{"compound": "Y2MnPdO6", "space_group": "P21/c", "system": "(101) surface", "method": "ML-r2SCAN", "surface energy γ [J/m2]": 1.48}
{"compound": "Nd2AlGeO5N", "space_group": "P21/m", "system": "(12-1) surface", "method": "ML-r²SCAN+rVV10", "surface energy γ [J/m2]": 1.74}